compound	symmetry	system	functional	remark	result
a-HfSiO4 with a HfRu metal gate	-	-	ML-r2SCAN meta-GGA	a learned potential made the glass	unrelaxed work of separation 2.43 J/m^2
AgCd2GaSe4	I-42m, No. 121	substitutional indium on the cadmium site	ML-HSE06 hybrid DFT	further charges may be stable	donor level (+/0) above Ev 1.44 eV
CaRh5Sc2Sn2	P4/mbm, No. 127	-	ML-r2SCAN meta-GGA	-	estimated VBM–CBM gap 0.00 eV
Pd3In on amorphous ZrO2	-	-	ML-r2SCAN meta-GGA	a learned potential made the glass	unrelaxed work of separation 0.90 J/m^2
Al3Ir6SiTiZr	Amm2, No. 38	-	ML-r2SCAN meta-GGA	-	ΔHf -0.95 eV per atom
TlF3	R-3c	-	ML-HSE06 hybrid DFT	-	electronic contribution to the dielectric constant 2.70
face-centered cubic Zr	-	dilute Fe dopant	ML-r2SCAN meta-GGA	-	ΔH_sol (elemental solute reference) 0.91 eV
Al2Na2S3Se	C2, No. 5	aluminum vacancy, at the allowed chemical potentials that minimize its formation energy	ML-r²SCAN with HSE06 band edges	further charges may be stable	formation energy for EF in the middle of the band gap 2.60 eV
AgCd2GaS4(100) (Pmn21) deposited on GaN(11-20) (P63mc)	-	-	ML-r²SCAN+rVV10 with HSE06 band edges	-	barrier height for holes going from AgCd2GaS4 to GaN 0.41 eV
Co2O6Te	R-3, No. 148	-	ML-r²SCAN+U	-	elastic shear modulus 53 GPa
Pt(111) deposited on Bi2O3(−101)	-	-	ML-r²SCAN+rVV10 with HSE06 band edges	-	electron barrier height 2.04 eV
Cu7Ga3O12Y2	Pccn, No. 56	(032) facet, from the bulk band edges	ML-r²SCAN+U	-	ionization potential (IP) 4.90 eV
AsPTc2	I4/mmm, No. 139	-	ML-r2SCAN meta-GGA	without LO-TO splitting	maximum zone-center phonon frequency (no LO-TO splitting) 347 cm-1
Ba2BiSbO6(01-12) (R-3) deposited on Cu2ZnSiTe4(001) (I-42m)	-	-	ML-r²SCAN+rVV10 with HSE06 band edges	-	barrier height for holes going from Ba2BiSbO6 to Cu2ZnSiTe4 -1.03 eV
(SnO2)0.561(Al2O3)0.23(In2O3)0.209 glass	-	-	ML-r2SCAN meta-GGA	a learned potential made the glass	static relative permittivity 13.4
amorphous In54Sr36W10 oxide	-	-	ML-r²SCAN+rVV10	a learned potential made the glass	Young modulus 73 GPa